Calculated results with some random noise added

approximate HSE gives the (Se_Si–Sb_Si) defect complex in Si a (+/0) level relative to the valence band maximum of 1.62 eV.

approximate HSE gives a vacancy of Al next to a vacancy of O in rhombohedral LaAlO3 [R-3c] (remark: the host may rearrange around v_Al–v_O(+3); the host may rearrange around v_Al(+1)) a pairing energy ((V_Al-V_O) (q = +3) from V_Al (q = +1) + V_O (q = +2), positive = bound) of 1.75 eV.

approximate HSE gives the (Ga_i–Al_Ga) defect complex in GaN (remark: Al_Ga–Ga_i(+3) has rearranged away from the named sites) a pairing energy (Fermi energy at mid-gap, positive = bound) of 0.94 eV.

approximate r²SCAN gives diffusion of sulfur-site chlorine via sulfur vacancies in bulk 2H-MoS2 (charge state +1) (remark: In r2SCAN, at the highest saddle, a mostly empty level lies below the host's valence edge, so the defect may not quite hold this charge there) an energy barrier for migration within the (0 0 1) plane of 2.84 eV.

approximate HSE gives the (P_Si–F_O) defect complex in α-quartz SiO2 (remark: F_O–P_Si(+2) may not be converged) a pairing energy (Fermi energy at the valence band edge, positive = bound) of -1.28 eV.

approximate HSE predicts that Mg on B's site next to N on B's site in h-BN [P63/mmc] has a pairing energy ((Mg_B-N_B) (q = +2) from Mg_B (q = +1) + N_B (q = +1), positive = bound) of 1.43 eV.

approximate HSE predicts that B on Si's site next to P on Si's site in β-Si3N4 [P63/m] has a pairing energy (neutral pair from neutral constituents, positive = bound) of 4.53 eV.

approximate HSE predicts that the (O_i–H_i) defect complex in bixbyite In2O3 [No. 206] has a (2+/+) level relative to the valence band maximum of 0.72 eV.

approximate HSE predicts that Cl on Se's site next to Cl on Se's site in 2H-WSe2 [P63/mmc] has a pairing energy ((Cl_Se-Cl_Se) (q = 0) from Cl_Se (q = 0) + Cl_Se (q = 0), positive = bound) of 0 eV.

approximate HSE predicts that the (F_O–Ba_Hf) defect complex in monoclinic HfO2 [No. 14] (remark: the host may rearrange around Ba_Hf–F_O(+2); a lower state of Ba_Hf–F_O(+2) may be missing; the host may rearrange around Ba_Hf–F_O(+1)) has a (2+/+) level relative to the valence band maximum of 0.55 eV.

approximate r²SCAN predicts that Ge migration by the vacancy mechanism in Co [P63/mmc] (hcp, on Co's site, paired with a vacancy of Co) has a migration barrier for 3D percolation of 0.99 eV.

approximate HSE gives N on O's site in HfSiO4 [I41/amd] a (+/0) level relative to the valence band maximum of 1.69 eV.

approximate HSE predicts that the (V_O–V_O) defect complex in cubic Y2O3 has a pairing energy ((V_O-V_O) (q = +1) from V_O (q = 0) + V_O (q = +1), positive = bound) of 0.29 eV.

approximate HSE gives Ga on As's site next to Si on As's site in zinc-blende GaAs [F-43m] a pairing energy ((Ga_As-Si_As) (q = -1) from Ga_As (q = 0) + Si_As (q = -1), positive = bound) of 0.16 eV.

approximate HSE predicts that the (N_i–Y_Al) defect complex in AlN has a pairing energy ((Y_Al-N_i) (q = -1) from Y_Al (q = 0) + N_i (q = -1), positive = bound) of 0.03 eV.

approximate HSE gives the (C_O–Al_Ga) defect complex in beta-Ga2O3 [No. 12] a pairing energy (neutral pair from neutral constituents, positive = bound) of -0.84 eV.

approximate HSE gives the (V_Ge–P_Si) defect complex in zinc-blende Si0.5Ge0.5 (alloy with ordered site occupancy) (remark: P_Si–v_Ge(+1) can rearrange into a lower defect; P_Si–v_Ge(0) can rearrange into a lower defect; at or just beyond a band edge in HSE06) a (+/0) level relative to the valence band maximum of -0.26 eV.

approximate HSE gives hydrogen interstitial migration in rhombohedral YOF (charge state -1) a migration barrier for 3D percolation of 1.06 eV.

approximate HSE gives the (O_i–H_i) defect complex in 4H-SiC a pairing energy ((H_i-O_i) (q = +1) from H_i (q = +1) + O_i (q = 0), positive = bound) of 1.99 eV.

approximate r²SCAN predicts that diffusion of tantalum-site cobalt via tantalum vacancies in rock-salt TaC (remark: The search reached its limit of time before it had tried every likely hop, so a lower path is likelier than usual; The lowest form has the vacancy as far from the guest as the definition allows, so they may repel, and be kept together only by the definition) has a migration barrier for 3D percolation of 4.25 eV.

approximate HSE predicts that titanium interstitial migration in AlAs (charge state +1, unpaired electrons: 3) has a migration barrier for 3D percolation of 1.84 eV.

approximate HSE predicts that C on Al's site next to F on O's site in alpha-Al2O3 [R-3c] (remark: C_Al–F_O(-4) can rearrange into a lower defect; C_Al–F_O(-4) has rearranged away from the named sites; C_Al–F_O(-4) may not be converged; C_Al–F_O can rearrange into a lower defect; the host may rearrange around C_Al(-3)) has a pairing energy (Fermi energy at the conduction band edge, positive = bound) of 5.69 eV.

approximate HSE predicts that the (Y_Zr–C_O) defect complex in ordered Hf0.5Zr0.5O2 [No. 7] (alloy with ordered site occupancy) has a pairing energy ((C_O-Y_Zr) (q = -3) from C_O (q = -2) + Y_Zr (q = -1), positive = bound) of -0.5 eV.

approximate HSE predicts that As on Ge's site next to interstitial H in rutile GeO2 [P42/mnm] has a pairing energy ((As_Ge-H_i) (q = 0) from As_Ge (q = -1) + H_i (q = +1), positive = bound) of 1.07 eV.